Rough figures, taken from calculations and perturbed at random

hafnia [Pca21, #29], complex of hafnium-site lanthanum and an oxygen vacancy (La(Hf)–V(O)) by approximate HSE -> binding energy (positive if they attract) (La_Hf(0) + v_O(+2) → La_Hf–v_O(+2)) 1.3 eV